* HgCd2F6 (space group P-6), at 300 K: ML-r2SCAN+rVV10 lattice thermal conductivity without isotope scattering 2.2 W/(m K)
* MgCdZnAs2 (space group I41/acd, #142), at 300 K: ML-r2SCAN+rVV10 lattice thermal conductivity without isotope scattering 0.9 W/(m K)
* Mg2BeGa2HgS7 (space group C2/m, #12): ML-r2SCAN+rVV10 average lattice thermal conductivity κL at 300 K without isotope scattering (Boltzmann transport equation, r2SCAN) 2.8 W/(m K)
* K4GdHo3Zn4Se12 (space group P1, #1): ML-r²SCAN average lattice thermal conductivity κL at 300 K without isotope scattering (Boltzmann transport equation, r2SCAN) 0.9 W/(m K)
* In2GeTe (space group I-42d): ML-r²SCAN average lattice thermal conductivity κL at 300 K without isotope scattering (Boltzmann transport equation, r2SCAN) 6 W/(m K)
* Y2TiNb2SiO12 (space group P-1, #2), at 300 K: ML-r²SCAN lattice thermal conductivity without isotope scattering 3.1 W/(m K)
* ordered BaTe0.5S0.5 (space group P4/mmm, #123), at 300 K: ML-r²SCAN lattice thermal conductivity without isotope scattering 4 W/(m K)
* CdHfSiO5 (space group C2/c, #15), temperature: 300: ML-r²SCAN average lattice thermal conductivity κL at 300 K without isotope scattering (Boltzmann transport equation, r2SCAN) 2.0 W/(m K)
* Rb2ZnSe2 (space group Ibam), at 300 K: ML-r2SCAN+rVV10 lattice thermal conductivity without isotope scattering 1.1 W/(m K)
* Ni2WO5 (space group C2221, #20), at 300 K: ML-r²SCAN lattice thermal conductivity without isotope scattering 4 W/(m K)
* Ba5Sb3F (space group I4/mcm, #140), at 300 K: ML-r2SCAN+rVV10 lattice thermal conductivity without isotope scattering 0.6 W/(m K)
* K3VZnCu3F15 (space group P-31m, #162), at 300 K: ML-r²SCAN lattice thermal conductivity without isotope scattering 1.0 W/(m K)
* Zn2HfO4 (space group P4322, #95): ML-r²SCAN average lattice thermal conductivity κL at 300 K without isotope scattering (Boltzmann transport equation, r2SCAN) 5 W/(m K)
* Zn4Te3WSe3 (space group P-1), temperature: 300: ML-r2SCAN+rVV10 average lattice thermal conductivity κL at 300 K without isotope scattering (Boltzmann transport equation, r2SCAN) 4 W/(m K)
* Ta2O5 (ditantalum pentoxide) (space group Pmmn, #59): ML-r²SCAN average lattice thermal conductivity κL at 300 K without isotope scattering (Boltzmann transport equation, r2SCAN) 10 W/(m K)
* Ni3As4O8 (space group P-421c), at 300 K: ML-r2SCAN+U lattice thermal conductivity without isotope scattering 4 W/(m K)